- PbTiO3/AgTaO3 on SrZrO3(001): an ML model of a dielectric-dependent hybrid + spin-orbit coupling (remark: this method failed a lab check) Ev(PbTiO3) - Ev(AgTaO3) 0.49 eV
- CaZr0.5Ge0.5O3/AgNbO3 on SrTiO3(001): an ML model of a dielectric-dependent hybrid + spin-orbit coupling (remark: this method failed a lab check) Ev(CaZr0.5Ge0.5O3) - Ev(AgNbO3) -1.46 eV
- Sr0.5Pb0.5Zr0.25Sn0.75O3–AgTaO3 heterointerface, pseudomorphic on Sr0.5Pb0.5ZrO3(001): an ML model of a dielectric-dependent hybrid + spin-orbit coupling (remark: this method failed a lab check) Ev(Sr0.5Pb0.5Zr0.25Sn0.75O3) - Ev(AgTaO3) -0.09 eV
- β-Al1.5Ga0.5O3/β-Al0.75Ga1.25O3 on β-Al0.5In0.5GaO3(010): an ML model of a dielectric-dependent hybrid + spin-orbit coupling (remark: this method failed a lab check) Ev(β-Al1.5Ga0.5O3) - Ev(β-Al0.75Ga1.25O3) -0.17 eV
- SrZr0.25Ge0.75O3–LaLuO3 heterointerface, pseudomorphic on KTaO3(001): an ML model of a dielectric-dependent hybrid + spin-orbit coupling (remark: this method failed a lab check) Ev(SrZr0.25Ge0.75O3) - Ev(LaLuO3) -0.51 eV
- LaInO3–KTaO3 heterointerface, pseudomorphic on Sr0.5Pb0.5SnO3(001): an ML model of a dielectric-dependent hybrid + spin-orbit coupling (remark: this method failed a lab check) Ev(LaInO3) - Ev(KTaO3) 0.08 eV
- Ba0.5Sr0.5TiO3–Sr0.5Ca0.5Sn0.25Ti0.75O3 heterointerface, pseudomorphic on La0.5Bi0.5ScO3(001): an ML model of a dielectric-dependent hybrid + spin-orbit coupling (remark: this method failed a lab check) Ev(Ba0.5Sr0.5TiO3) - Ev(Sr0.5Ca0.5Sn0.25Ti0.75O3) 0.40 eV
- Ba0.5Sr0.5Ti0.5Ge0.5O3/PbTiO3 on NdGaO3(001): an ML model of a dielectric-dependent hybrid + spin-orbit coupling (remark: this method failed a lab check) Ev(Ba0.5Sr0.5Ti0.5Ge0.5O3) - Ev(PbTiO3) -1.26 eV
- AgTa0.75Nb0.25O3/KNbO3 on La0.5Y0.5ScO3(001): an ML model of a dielectric-dependent hybrid + spin-orbit coupling (remark: this method failed a lab check) Ev(AgTa0.75Nb0.25O3) - Ev(KNbO3) 0.44 eV
- KTa0.25Nb0.75O3–SrSnO3 heterointerface, pseudomorphic on BaHf0.75Ti0.25O3(001): an ML model of a dielectric-dependent hybrid + spin-orbit coupling (remark: this method failed a lab check) Ev(KTa0.25Nb0.75O3) - Ev(SrSnO3) 0.76 eV
- KNbO3/PbTiO3 on PbSnO3(001): an ML model of a dielectric-dependent hybrid + spin-orbit coupling (remark: this method failed a lab check) Ev(KNbO3) - Ev(PbTiO3) -0.75 eV
- AgTaO3/SrHfO3 on LaScO3(001): an ML model of a dielectric-dependent hybrid + spin-orbit coupling (remark: this method failed a lab check) Ev(AgTaO3) - Ev(SrHfO3) 1.06 eV
- LaGa0.75In0.25O3–BiAlO3 heterointerface, pseudomorphic on K0.5Na0.5NbO3(001): an ML model of a dielectric-dependent hybrid + spin-orbit coupling (remark: this method failed a lab check) Ev(LaGa0.75In0.25O3) - Ev(BiAlO3) -0.68 eV
- PbTiO3–AgTaO3 heterointerface, pseudomorphic on Ba0.5Pb0.5TiO3(001): an ML model of a dielectric-dependent hybrid + spin-orbit coupling (remark: this method failed a lab check) Ev(PbTiO3) - Ev(AgTaO3) 0.53 eV
- La0.5Bi0.5Ga0.25Sc0.75O3–LaAl0.5Y0.5O3 heterointerface, pseudomorphic on PrScO3(001): an ML model of a dielectric-dependent hybrid + spin-orbit coupling (remark: this method failed a lab check) Ev(La0.5Bi0.5Ga0.25Sc0.75O3) - Ev(LaAl0.5Y0.5O3) 0.73 eV
- Sr0.5Pb0.5TiO3–La0.5Bi0.5LuO3 heterointerface, pseudomorphic on PbZr0.5Hf0.5O3(001): an ML model of a dielectric-dependent hybrid + spin-orbit coupling (remark: this method failed a lab check) Ev(Sr0.5Pb0.5TiO3) - Ev(La0.5Bi0.5LuO3) 0.04 eV
- LaScO3–BaHf0.25Ge0.75O3 heterointerface, pseudomorphic on GdScO3(001): an ML model of a dielectric-dependent hybrid + spin-orbit coupling (remark: this method failed a lab check) Ev(LaScO3) - Ev(BaHf0.25Ge0.75O3) 0.19 eV
- SrSnO3/AgTaO3 on PbHfO3(001): an ML model of a dielectric-dependent hybrid + spin-orbit coupling (remark: this method failed a lab check) Ev(SrSnO3) - Ev(AgTaO3) -1.06 eV
- β-In0.25Ga1.75O3/β-Al1.5Ga0.5O3 on β-Al0.5Ga1.5O3(001): an ML model of a dielectric-dependent hybrid + spin-orbit coupling (remark: this method failed a lab check) Ev(β-In0.25Ga1.75O3) - Ev(β-Al1.5Ga0.5O3) 0.34 eV
- β-In0.5Ga1.5O3–β-Al1.5In0.5O3 heterointerface, pseudomorphic on β-Al1.25Ga0.75O3(010): an ML model of a dielectric-dependent hybrid + spin-orbit coupling (remark: this method failed a lab check) Ev(β-In0.5Ga1.5O3) - Ev(β-Al1.5In0.5O3) 0.31 eV
- BaHf0.25Ti0.75O3–LaScO3 heterointerface, pseudomorphic on GdScO3(001): an ML model of a dielectric-dependent hybrid + spin-orbit coupling (remark: this method failed a lab check) Ev(BaHf0.25Ti0.75O3) - Ev(LaScO3) -0.02 eV
- β-Al0.75In0.25GaO3/β-AlGaO3 on β-Ga2O3(−201): an ML model of a dielectric-dependent hybrid + spin-orbit coupling (remark: this method failed a lab check) Ev(β-Al0.75In0.25GaO3) - Ev(β-AlGaO3) 0.24 eV
- β-Al0.5Ga1.5O3/β-YScO3 on β-Al0.25Ga1.75O3(−201): an ML model of a dielectric-dependent hybrid + spin-orbit coupling (remark: this method failed a lab check) Ev(β-Al0.5Ga1.5O3) - Ev(β-YScO3) -0.15 eV
- LaSc0.75Y0.25O3–La0.5Y0.5ScO3 heterointerface, pseudomorphic on PrScO3(001): an ML model of a dielectric-dependent hybrid + spin-orbit coupling (remark: this method failed a lab check) Ev(LaSc0.75Y0.25O3) - Ev(La0.5Y0.5ScO3) -0.02 eV